| Compound | Space group | Method | Minimum Drude plasma frequency over polarization directions [eV] |
|---|---|---|---|
| Sb2SeSnY4 | P2/m | ML-r2SCAN+rVV10 | 2.03 |
| HLa5N4 | Immm | ML-r²SCAN | 2.62 |
| Co6PtZn | P4/mmm | ML-r²SCAN | 5.53 |
| Sr2AgIrGa4 | Amm2 | ML-r²SCAN | 3.09 |
| As4Ta3 | C2/m | ML-r²SCAN | 2.21 |
| Ag5Cd4Li | P-1 | ML-r²SCAN | 7.48 |
| Ag3Au4Ge | I-42m | ML-r²SCAN | 4.93 |
| Pb4Pt3 | R-3m | ML-r²SCAN | 4.49 |
| Cr2NbSe6 | C2/m | ML-r2SCAN+rVV10 | 1.17 |
| CaMnSe4 | C2/m | ML-r2SCAN+rVV10 | 1.47 |
| AuMg6Mo5 | Immm | ML-r²SCAN | 2.49 |
| Mg3Fe8Pd14Pt3 | Cmmm | ML-r²SCAN | 3.96 |
| GaLaRh2 | Pmmn | ML-r²SCAN | 2.65 |
| ReRu6Ti5 | Immm | ML-r²SCAN | 3.08 |
| AuBi2Ca | P4/mmm | ML-r²SCAN | 5.90 |
| Sr2PtGaAl2 | P4mm | ML-r²SCAN | 1.71 |
| Ni2WZn | P4/mmm | ML-r²SCAN | 5.11 |
| B2Mg2Ru | P4/mbm | ML-r²SCAN | 3.30 |
| Au2SnAs | Pmmn | ML-r2SCAN+rVV10 | 5.74 |
| CuNa2Pt4Y | R-3m | ML-r²SCAN | 3.04 |
| LuSe4Zr5 | C2/m | ML-r2SCAN+rVV10 | 1.95 |
| Ag5Co5Sr2 | Pmmm | ML-r²SCAN | 3.15 |
| Al7Cu2Hf3 | R-3m | ML-r²SCAN | 2.89 |
| Nb4GaVC2 | P-6m2 | ML-r²SCAN | 2.17 |
| Mg2Pt5Zn | I4/mmm | ML-r²SCAN | 4.42 |
| K2Ag2PdTe3 | P-4m2 | ML-r²SCAN | 0.85 |
| Ag2Ba3 | R-3 | ML-r²SCAN | 1.67 |
| P3Pd2Sr3 | Pmmn | ML-r²SCAN | 0.65 |
| Al2GaZr | Cmcm | ML-r²SCAN | 3.81 |
| AgGe2Sr | Cmcm | ML-r²SCAN | 2.65 |
| CaLaGa | P-62m | ML-r²SCAN | 0.79 |
| Sb12In3Al | C2/m | ML-r²SCAN | 2.49 |